Surrogate-model predictions

wurtzite AlN in P63mc, Sn on Al's site next to Y on Al's site by ML-HSE06 hybrid DFT (remark: shallow levels aren't counted) -> (+/-) defect level above the top of the valence band 4.37 eV